Machine-learning estimates, not calculations

{"formula": "4H-SiC", "case": "F on the C site adjacent to Pd on the C site", "xc": "surrogate HSE", "pair binding energy ((F_C-Pd_C)^{+} formed from F_C^{+} + Pd_C^{0}, positive = bound) [eV]": 1.66}
{"formula": "baddeleyite-type HfO2", "case": "Fe interstitial adjacent to a vanadium interstitial", "xc": "estimated HSE", "pair binding energy ((Fe_i-vanadium_i)^{-} formed from Fe_i^{0} + vanadium_i^{-}, positive = bound) [eV]": 0.74}
{"formula": "anatase (TiO2)", "case": "Sr on the Ti site adjacent to a Fe interstitial", "xc": "ML-estimated HSE", "pair binding energy (neutral pair from neutral constituents, positive = bound) [eV]": 3.81}
{"formula": "bixbyite In2O3", "case": "Se on the O site adjacent to Sn on the In site", "xc": "ML-predicted HSE", "pair binding energy ((Se_O-Sn_In)^{3+} formed from Se_O^{2+} + Sn_In^{+}, positive = bound) [eV]": -0.85}
{"formula": "cubic diamond (C)", "case": "substitutional Si atom adjacent to a Ni interstitial", "xc": "ML-HSE", "pair binding energy (neutral pair from neutral constituents, positive = bound) [eV]": 0.25}
{"formula": "diamond-cubic Ge", "sg": "Fd-3m", "case": "Al on Ge's site next to Zn on Ge's site", "xc": "ML-HSE", "pair binding energy ((Al_Ge-Zn_Ge)^{3-} formed from Al_Ge^{-} + Zn_Ge^{2-}, positive = bound) [eV]": -0.93}
{"formula": "alpha-quartz SiO2", "case": "Na on the Si site adjacent to a H interstitial", "xc": "ML-HSE", "pair binding energy ((Na_Si-H_i)^{0} formed from Na_Si^{-} + H_i^{+}, positive = bound) [eV]": 3.16}
{"formula": "monoclinic ZrO2", "case": "Ag on the Zr site adjacent to Sr on the Zr site", "xc": "ML-estimated HSE", "pair binding energy ((Ag_Zr-Sr_Zr)^{-} formed from Ag_Zr^{-} + Sr_Zr^{0}, positive = bound) [eV]": 1.24}
{"formula": "Si", "case": "substitutional S atom adjacent to a Be interstitial", "xc": "ML-HSE", "pair binding energy (EF at midgap, positive = bound) [eV]": 1.04}
{"formula": "BN", "sg": "#216", "case": "Al on the B site adjacent to Na on the B site", "xc": "surrogate HSE", "pair binding energy (neutral pair from neutral constituents, positive = bound) [eV]": 0.54}
{"formula": "zinc-blende GaAs", "sg": "F-43m", "case": "Ga on As's site next to interstitial Ni", "xc": "ML-predicted HSE", "pair binding energy ((Ga_As-Ni_i)^{2-} formed from Ga_As^{2-} + Ni_i^{0}, positive = bound) [eV]": 0.47}
{"formula": "wurtzite GaN", "sg": "P63mc", "case": "Sn on Ga's site next to Y on Ga's site", "xc": "ML-estimated HSE", "pair binding energy (neutral pair from neutral constituents, positive = bound) [eV]": -0.03}
{"formula": "α-Al2O3", "case": "Al-on-O antisite defect adjacent to Ge on the Al site", "xc": "surrogate HSE", "pair binding energy (EF at the CBM, positive = bound) [eV]": 1.88}
{"formula": "rutile SnO2", "sg": "#136", "case": "N on the O site adjacent to a Li interstitial", "xc": "surrogate HSE", "pair binding energy ((N_O-Li_i)^{+} formed from N_O^{0} + Li_i^{+}, positive = bound) [eV]": 0.01}
{"formula": "AlN", "case": "S on the N site adjacent to Te on the N site", "xc": "surrogate HSE", "pair binding energy ((S_N-Te_N)^{3+} formed from S_N^{+} + Te_N^{2+}, positive = bound) [eV]": -0.69}
{"formula": "HfSiO4", "sg": "#141", "case": "N on the O site adjacent to Ti on the Hf site", "xc": "ML-estimated HSE", "pair binding energy ((N_O-Ti_Hf)^{3-} formed from N_O^{-} + Ti_Hf^{2-}, positive = bound) [eV]": -0.89}